These calculated values have been blurred a little, so none is exact

* monoclinic hafnium oxide (space group P2_1/c, No. 14), Ba_Hf–Lu_Hf: approximate HSE06 (remark: the host may rearrange around Ba_Hf–Lu_Hf(-1)) transition level above valence band (-1/-3) 2.07 eV
* gallium phosphide, Mg_Ga–V_P: approximate HSE06 transition level above valence band (-1/-2) 1.97 eV
* diamond cubic Si (space group Fd-3m), Zn on Si's site next to interstitial C: approximate HSE06 (remark: Zn_Si–C_i(0) can rearrange into a lower defect; Zn_Si–C_i(0) has rearranged away from the named sites; the host may rearrange around Zn_Si–C_i(0); Zn_Si–C_i can rearrange into a lower defect) transition level above valence band (0/-1) 0.58 eV
* sinoite (disilicon dinitride oxide), N_O–V_O: approximate HSE06 transition level above valence band (0/-1) 1.75 eV
* rutile titanium dioxide (space group P4_2/mnm, No. 136), Al_Ti–F_O: approximate HSE06 (remark: sensitive to the host's soft mode) transition level above valence band (+1/0) 0.45 eV
* zinc oxide, Cu_Zn–Sn_Zn: approximate HSE06 (remark: at or just beyond a band edge in HSE06) transition level above valence band (+1/0) 2.72 eV
* gallium nitride, point defect Ga_i: approximate HSE06 transition level above valence band (+2/+1) 2.04 eV
* wurtzite AlN (space group P63mc), Ca on Al's site next to a vacancy of Al: approximate HSE06 (remark: the host may rearrange around Ca_Al–v_Al(-1); Ca_Al–v_Al can rearrange into a lower defect) transition level above valence band (-1/-2) 2.02 eV
* beta-silicon nitride, B_Si–C_N: approximate HSE06 transition level above valence band (+1/0) 1.14 eV
* MgO (space group Fm-3m), Al on Mg's site next to N on O's site: approximate HSE06 transition level above valence band (+1/0) 2.6 eV
* HfZrO4 (space group Pc), Ta on Hf's site next to a vacancy of Hf, an ordered alloy: approximate HSE06 (remark: Ta_Hf–v_Hf(-4) may not be converged) transition level above valence band (-3/-4) 5.31 eV
* fluorite calcium fluoride, La_Ca–La_Ca: approximate HSE06 (remark: the host may rearrange around La_Ca–La_Ca(-1); the host may rearrange around La_Ca–La_Ca(-2)) transition level above valence band (-1/-2) 9.77 eV
* zircon (ZrSiO4), point defect P_Si: approximate HSE06 (remark: some electrons of P_Si(-3) may be the host's own) transition level above valence band (-1/-3) 5.87 eV